Read every value below as a machine-learned estimate of what the stated method would give, not as a calculation or measurement. Some random noise has been added.

For the binding energy (positive if they attract) (between neutral defects) for the (Mg<sub>Zn</sub> + Ni<sub>i</sub>) complex in zinc blende ZnSe, the ML-HSE06 hybrid DFT value is 0.7 eV.
The complex binding energy (positive if bound) for neutral pair from neutral constituents that ML-HSE06 hybrid DFT assigns to the calcium-chromium pair (Ca_Ge–Cr_i) in zinc-blende SiGe (ordered alloy phase) is about 2.14 eV.
If you need the pair binding energy (energy of the isolated neutral defects minus that of the neutral pair) for one Sb atom in place of a host Mo atom immediately neighbouring Nb at a site normally held by Mo in single-layer MoSe$_{2}$, ML-HSE06 hybrid DFT gives 0.5 eV.
Our ML-r2SCAN meta-GGA estimate of the interfacial segregation energy for TiZrO$_{4}$ on Ge(001) with one C atom in an interstitial position at the interface (remark: an idealized interface; a learned potential made the glass) is about -1.93 eV.
The value we adopt for the ML-r2SCAN meta-GGA segregation energy (best interface site versus semiconductor bulk, negative values favour pile-up) of C at a site normally held by Ge at the interface that Ge(110) forms with Ir$_{2}$Si (remark: an idealized interface) is -0.93 eV.
For the relaxed work of separation for a film of Rh(111) on VN(001) (rock salt type) with 4.3 atoms/nm² of Si at the interface (remark: not checked against measurements), the ML-r2SCAN meta-GGA value is 1.61 J/m².
The ML-r2SCAN meta-GGA bulk-to-interface transfer energy (dopant energy at the best interface site minus that in the semiconductor) for an interstitial Ru atom placed at the Rh (fcc)-on-Si(111) interface (remark: an idealized interface) is -2.45 eV.
With the ML-r2SCAN meta-GGA functional, the segregation energy for the ScNi$_{2}$ (relaxed from COD 1522484)/Ge(110) heterointerface hosting Sb substituting for Ge (remark: an idealized interface) works out to -1.3 eV.
For a system consisting of the W-N pair (W$_{\mathrm{i}}$–N$_{\mathrm{i}}$) in c-BN, the ML-HSE06 hybrid DFT E$_{bind}$ (energy cost of separating the pair) for neutral defects is about 4.9 eV.
ML-r2SCAN meta-GGA predicts the interface segregation energy (referenced to the dopant inside the semiconductor, negative if the best interface site attracts it) for interstitial Pt located at the Ge(110)/MoSi$_{2}$ (MoSi2 type) boundary (remark: an idealized interface) to be about -1.6 eV.
As for the Nb_i defect at the buried interface of ScNiSi-covered Si(111) (remark: an idealized interface), the segregation energy (negative when the best interface site is more stable than a site inside the semiconductor) with ML-r2SCAN meta-GGA comes out at -0.45 eV.
Property: complex binding energy for neutral defects (isolated defects minus complex); system: a defect pair of a cobalt-on-zinc substitution and a chlorine-on-sulfur substitution in zinc-blende ZnS (F-43m, cubic); ML-HSE06 hybrid DFT value: about 0.9 eV.
If you need the relaxed separation work for the Cu(001)/Al-ended V$_{2}$AlC(0001) (211 MAX type) stack with Zr at an areal density of 12.9 nm^-2 between the layers (remark: this method has passed no lab check, and failed one on pairs that react), ML-r2SCAN+rVV10 gives about 3.9 J/m².
